Machine-learning estimates, not calculations

With ML-predicted r²SCAN, we obtain for Vac(Si)-mediated Fe(Si) diffusion in 3C-CSi [F-43m] (+1 charge state) a migration barrier of 5.37 eV. Calculations on Mn interstitial migration in monoclinic HfO2 [P2_1/c] (neutral) with ML-predicted r²SCAN yield a migration barrier of 2.61 eV. With ML-r²SCAN, we obtain for Br migration by the vacancy mechanism in AlAs [F-43m] (zinc-blende, on As's site, paired with a vacancy of As, charge +3) a migration barrier of 2.44 eV. Calculations on vanadium migration by the interstitial mechanism in La2O3 [P-3m1] (hexagonal, charge +1) with surrogate r²SCAN yield a migration barrier of 1.29 eV.